Machine-learning estimates, not calculations

crystal; space group; case; method; result
ZnTe; F-43m; Zr_Zn–V_Zn complex carrying total charge 0, zinc-blende; ML-estimated r2SCAN; diffusion barrier 1.52 eV
orthorhombic Si2N2O; -; interstitial C [-2]; ML-predicted r2SCAN; hopping barrier for long-range diffusion 1.92 eV
YOF; R-3m; interstitial Mn diffusion, rhombohedral, charge +1; estimated r2SCAN; migration barrier 1.75 eV
HfZrO4; -; interstitial Ta atoms in the +1 charge state, ordered ferroelectric; ML-predicted r2SCAN; activation energy for migration 2.08 eV
SiC; F-43m; W migration by the vacancy mechanism, 3C, on Si's site, paired with a vacancy of Si, charge +1; surrogate HSE06; migration energy 5.73 eV
β-Ga2O3; -; mobile interstitial W in charge state +2; surrogate r2SCAN; kinetic barrier to long-range diffusion 1.27 eV
MoS2; -; diffusing H interstitials in charge state +1, bulk 2H; ML-estimated HSE06; kinetic barrier to long-range diffusion 0.87 eV
ZnO; P63mc; interstitial Ga diffusion, wurtzite, charge +1; ML-predicted r2SCAN; migration barrier 0.85 eV
TaC; Fm-3m; substitutional Ge on the Ta sublattice diffusing with a Ta vacancy, rock-salt; estimated r2SCAN; activation energy for migration 4.57 eV
silicon; -; As in interstitial configuration in the 0 charge state; ML-predicted HSE06; diffusion barrier 0.3 eV
CaF2; -; interstitial Hf atoms in the +4 charge state, fluorite-type; surrogate r2SCAN; migration barrier 3.1 eV
SiO2; P3221; As migration by the vacancy mechanism, α-quartz, on O's site, paired with a vacancy of O, charge -1; ML-estimated r2SCAN; migration barrier 4.62 eV
GeO2; P42/mnm; migration of interstitial W, rutile, charge 0; ML-predicted HSE06; energy barrier for diffusion (excluding formation) 1.85 eV
bulk 2H-WSe2; -; interstitial P atom carrying total charge +3; surrogate r2SCAN; migration enthalpy 1.45 eV
ZnSe; F-43m; interstitial gallium diffusion, zinc-blende, charge +1; estimated r2SCAN; migration barrier 0.95 eV
MgO; -; La_Mg bound to a nearest-neighbour Mg vacancy in charge state -1, rock-salt; surrogate HSE06; rate-limiting migration barrier 3.08 eV